Calculated results with some random noise added

1. monoclinic HfO2, complex of a substitutional Mg impurity at the Hf site and a substitutional Sc impurity at the Hf site: approximate HSE (remark: the host may rearrange around Mg_Hf–Sc_Hf(+1)) transition level above valence band (+1/0) 0.56 eV